Estimated by a model fitted to DFT

When a VIr₃(110)/NiTe₂(0001) junction is calculated with estimated r²SCAN+rVV10, the ideal work of separation (W_sep) is 2.57 J m⁻². When a Ga(001)/TiRe(110) junction is calculated with estimated r²SCAN+rVV10, the ideal work of separation (W_sep) is 3.76 J m⁻². When a Co₂B(101)/ZnO(0001)A junction is calculated with estimated r²SCAN+rVV10 (remark: this method failed a lab check: work of separation), the ideal work of separation (W_sep) is 2.02 J m⁻². When a hexagonal NbN(10-11)/Cr(111) junction is calculated with estimated r²SCAN+rVV10, the ideal work of separation (W_sep) is 3.88 J m⁻². We ran estimated r²SCAN+rVV10 on C2/m Ni3Sn4(100) on Pm-3m PdCu3(100) and found that its ideal work of separation (W_sep) is 2.86 J m⁻². We ran estimated r²SCAN+rVV10 on Al(111) in contact with BaF₂(110) (fluorite type) (remark: this method failed a lab check: a work of adhesion's change between two substrates) and found that its separation work is 0.44 J m⁻². When a SmRh(111)/PbO(100) junction is calculated with estimated r²SCAN+rVV10 (remark: this method failed a lab check: work of separation), the ideal work of separation (W_sep) is 1.21 J m⁻². When a Nb(110)/MnPt(001) junction is calculated with estimated r²SCAN+rVV10, the ideal work of separation (W_sep) is 4.21 J m⁻². We ran estimated r²SCAN+rVV10 on a Zr₃O(0001)/LiO(0001) junction (remark: this method failed a lab check: work of separation) and found that its ideal work of separation (W_sep) is 11.33 J m⁻². When a TaN(11-20) (P-6m2)/Ru(10-11) junction is calculated with estimated r²SCAN+rVV10, the ideal work of separation (W_sep) is 4.55 J m⁻². We ran estimated r²SCAN+rVV10 on a HfRu(100)/PbI₂(0001) [4H polytype] junction (remark: this method failed a lab check: work of separation) and found that its ideal work of separation (W_sep) is 1.22 J m⁻². When a TmOI(001)/BaSiN₂(010) junction is calculated with estimated r²SCAN+rVV10, the ideal work of separation (W_sep) is 0.42 J m⁻².